{"compound": "InFeP2", "space_group": "P-4m2", "method": "ML-r2SCAN", "hole mass [m_e]": 0.90}
{"compound": "C15H10ClNTe2", "space_group": "P-1", "method": "ML-r2SCAN+rVV10", "hole mass [m_e]": 4.2}
{"compound": "RbC4O2Br2", "space_group": "P2/c", "method": "ML-r2SCAN", "hole mass [m_e]": 3.4}
{"compound": "Br2CaAuF6", "space_group": "P-1", "method": "ML-r2SCAN", "hole mass [m_e]": 9.3}
{"compound": "BeP4S3Br3", "space_group": "P-1", "method": "ML-r2SCAN+rVV10", "hole mass [m_e]": 3.7}
{"compound": "C19H12O2S", "space_group": "P-1", "method": "ML-r2SCAN+rVV10", "hole mass [m_e]": 7.4}
{"compound": "Tl3B2YS6", "space_group": "C2/m", "method": "ML-r2SCAN+rVV10", "hole mass [m_e]": 0.89}
{"compound": "Na2C(SO4)2", "space_group": "P-3c1", "method": "ML-r2SCAN+U", "hole mass [m_e]": 12.3}
{"compound": "Ba3V2Se3S4", "space_group": "P63", "method": "ML-r2SCAN+rVV10", "hole mass [m_e]": 2.24}
{"compound": "C12H14BiBr5N2", "space_group": "P2_1/c", "method": "ML-r2SCAN+rVV10", "hole mass [m_e]": 1.92}
{"compound": "Cs2Si2Se5", "space_group": "C2/c", "method": "ML-r2SCAN+rVV10", "hole mass [m_e]": 4.6}
{"compound": "Dy2ZnS4", "space_group": "I4/mcm", "method": "ML-r2SCAN+rVV10", "hole mass [m_e]": 0.83}
{"compound": "KNa3Al4Ge4O16", "space_group": "P6_3", "method": "ML-r2SCAN", "hole mass [m_e]": 11.1}
{"compound": "K2CuP2O7", "space_group": "P-42_1m", "method": "ML-r2SCAN+U", "hole mass [m_e]": 8.5}
{"compound": "Li6MnTe4", "space_group": "P4_2/nmc", "method": "ML-r2SCAN", "hole mass [m_e]": 1.27}
{"compound": "Tl2U2S5", "space_group": "Cmce", "method": "ML-r2SCAN+rVV10", "hole mass [m_e]": 4.6}